However they are worded, all statements below give machine-learned estimates of the named method's results, not calculations or measurements. Some random noise has been added.

Our surrogate HSE06 estimate of the association energy (energy released on pairing, with all species neutral) for O at an interstitial site paired with the O interstitial at nearest-neighbour distance in SiGe is 0.7 eV.
The surrogate HSE06 trap binding energy (last interstitial only, all species neutral, positive if trapped) for Pt at an interstitial site trapped by a dopant-vacancy complex of composition B3V in germanium is about 4.0 eV.
The surrogate HSE06 data give the defect-pair binding energy for a vacant lattice site adjacent to a single S atom replacing Ge in germanium (remark: all defects neutral) as 2.2 eV.
We report the surrogate HSE06 trap binding energy (last interstitial only, all species neutral, positive if trapped) for a single H interstitial added to a monovacancy with one Se substituted in its first shell in Ge (Fd-3m) as 2.0 eV.
The short answer is that the surrogate HSE06 pair binding strength (energy by which the neutral pair lies below its separate neutral constituents) for the O_i defect as a nearest neighbour of interstitial Ag in SiGe is 0.4 eV.
Modelling substitutional Ga on the Ge site and a single O atom replacing Ge side by side in germanium with surrogate HSE06, one finds that the defect-pair binding energy (all species neutral, positive for attraction) is 0.8 eV.
Our surrogate HSE06 estimate of the trap binding energy (last interstitial only, all species neutral, positive if trapped) for a complex of one vacancy and three Mg on adjoining lattice sites in silicon with interstitial Mo attached is 2.2 eV.
Here the defect binding energy (pair and separate parts all uncharged, positive means bound) for Nb substituting for Ge directly beside an interstitial F atom in SiGe (F-43m) is given by surrogate HSE06 as about 2.2 eV.
We report the surrogate HSE06 binding energy (drop in energy from two distant neutral defects to one neutral pair) for Si containing one Ni atom in place of a host Si atom and substitutional Ba as nearest neighbours as 1.4 eV.
Modelling a single Co atom replacing Si as a nearest neighbour of a single W interstitial in SiGe (F-43m) with surrogate HSE06, one finds that the binding energy (cost of moving the two defects far apart, all species neutral) is 2.6 eV.
Going by surrogate HSE06, the pair dissociation energy (energy needed to split the neutral pair into isolated neutral defects) for one N atom in an interstitial position adjacent to substitutional Se in Ge (Fd-3m) should be 1.75 eV.
Note on a defect pair in SiGe with Mg substituting for Si next to the S-on-Si substitution: binding energy (drop in energy from two distant neutral defects to one neutral pair) with surrogate HSE06 is 1.6 eV.
Using surrogate HSE06, we find that the cluster binding energy (isolated neutral vacancy and dopants minus the neutral cluster) for the dopant-decorated vacancy As2GaV in germanium is 3.3 eV.
What does surrogate HSE06 give for the pairwise binding energy of Be occupying one Si site directly beside a single B interstitial in SiGe, ordered as zinc blende (the real alloy is random) (remark: all defects neutral)? 1.80 eV.
